Crystal, Space group, Case, Method, Vacuum work function [eV]
Co3Ni2Zn, P4/mmm, (100) surface, ML-r2SCAN meta-GGA, 4.33